Rough figures, taken from calculations and perturbed at random

Within approximate HSE06, B on Mg's site next to Ti on Mg's site in MgO (Fm-3m) (remark: B_Mg–Ti_Mg can rearrange into a lower defect) is found to have a complex binding energy for (B_Mg–Ti_Mg)•• formed from B_Mg• + Ti_Mg• (positive means attraction) of 0.53 eV.

N on O's site next to interstitial H in beta-Ga2O3 (C2/m) was studied in approximate HSE06, where its complex binding energy for (N_O–H_i)••• formed from N_O•• + H_i• (positive means attraction) equals -0.32 eV.

A defect pair of a gallium dopant on an aluminum site and a zirconium dopant on an aluminum site in 2H-aluminum nitride was studied in approximate HSE06, where its complex binding energy for (Ga_Al–Zr_Al)• formed from Ga_Al× + Zr_Al• (positive means attraction) equals -0.28 eV.

Within approximate HSE06, a defect pair of the vacancy and an interstitial hydrogen atom in cubic diamond (carbon) (remark: v_C–H_i(-3) may not be converged) is found to have a trap level E_t − E_v (2-/3-) of 5.62 eV.